However they are worded, all statements below give machine-learned estimates of the named method's results, not calculations or measurements. Some random noise has been added.

For the Nb interstitial trapped by the vacancy-dopant cluster In4V in germanium, the attachment energy (one extra neutral interstitial joining a neutral cluster, positive if bound) expected from ML-HSE06 is 1.35 eV.
The entry for SiGe, ordered as zinc blende (the real alloy is random) with Ag substituting for Si sitting right next to an extra Nb atom between lattice sites (remark: all defects neutral) records the ML-HSE06 pairwise binding energy as about 1.49 eV.
For ζ-Fe2N-type W2C(101) coated with Ag(111), with B impurities at 1.4e15 cm⁻² at the boundary (remark: not checked against measurements), the ML-r2SCAN relaxed separation work (lower of the values for leaving the impurity on the film or on the substrate) is 1.4 J/m².
The entry for the interface between Cr(110) and CaF2(111) (fluorite structure) containing an amount of N equivalent to 3/4 ML (remark: not checked against measurements) records the ML-r2SCAN impurity-modified work of separation as 0.0 J/m².
The ML-r2SCAN+rVV10 functional places the work of separation (relaxed, with the impurity staying on whichever surface gives the lower energy) for Ti-ended aluminium diboride-type TiB2(0001) coated with Al(001), with S at an areal density of 4.2 nm^-2 at the boundary (remark: this method has passed no lab check, and failed one on pairs that react) at 1.7 J/m².
System: the Be-on-Si substitution where Mg meets Si(110) (remark: an idealized interface); functional: ML-r2SCAN; interfacial segregation energy: about -1.4 eV.
For a system consisting of the Zn(0001)/rhombohedral trifluoride-type AlF3(01-12) stack with 8.3 atoms/nm² of O between the layers (remark: not checked against measurements), the ML-r2SCAN relaxed work of separation (impurity left on the energetically preferred surface) is 0.5 J/m².
For the pair binding strength (energy by which the neutral pair lies below its separate neutral constituents) of the 1NN complex of one Ni atom in place of a host Ga atom with the Ga monovacancy in β-Ga2O3, ML-HSE06 yields about 1.4 eV.
For YF3(010) (β-YF3 structure) covered first with 8.4 atoms/nm² of F and then with NiAl(110) (remark: not checked against measurements), the ML-r2SCAN film-substrate work of separation (including relaxation, with the impurity remaining on the surface where it is more stable) is 0.49 J/m2.
Within the ML-r2SCAN approximation, the interface segregation energy (referenced to the dopant inside the semiconductor, negative if the best interface site attracts it) for TiGe2 on Ge(111) with an interstitial H atom at the interface (remark: an idealized interface) takes the value about -1.0 eV.
For the neutral-pair binding energy (positive when the pair is more stable than its separate neutral parts) of the N_i defect and the N-on-Ge substitution on neighbouring sites in SiGe, ordered as zinc blende (the real alloy is random), ML-HSE06 yields about 2.33 eV.
In this work, the interfacial dopant segregation energy for Fe at an interstitial site at the HfGe2 (C49)/Si(110) interface (remark: an idealized interface) at the ML-r2SCAN level is about -2.0 eV.
Q: What is the ML-HSE06 binding energy (cost of moving the two defects far apart, all species neutral) for C occupying one Se site paired with Ca substituting for Mo at nearest-neighbour distance in monolayer MoSe2? A: 0.9 eV.
The ML-HSE06 result for the defect-defect binding energy of the W adatom directly beside a single Cu adatom in monolayer WS2 (remark: all defects neutral) is 0.9 eV.
